Surrogate-model predictions

$\mathrm{V_{C}}$-mediated $\mathrm{Mg_{C}}$ diffusion in C (Fd-3m) (diamond-cubic, -2 charge state) was studied in ML-predicted DFT (r2SCAN), where its migration barrier equals 7.89 eV. Au migration by the vacancy mechanism in SiC (P63mc) (4H, on Si's site, paired with a vacancy of Si, charge +1) was studied in estimated DFT (r2SCAN), where its migration barrier equals 3.88 eV. Within surrogate hybrid DFT (HSE06), the chromium–hydrogen complex ($\mathrm{Cr_{i}}$–$\mathrm{H_{i}}$) in h-BN (P6$_3$/mmc) (remark: shallow levels aren't counted) is found to have a (3+/+) transition level above the valence band of 0.22 eV. The silver–zirconium complex (AgSi–ZrSi) in alpha-quartz SiO$_2$ (P3$_2$21) was studied in estimated hybrid DFT (HSE06) (remark: shallow levels aren't counted), where its (+/0) donor level above the valence band equals 0.67 eV.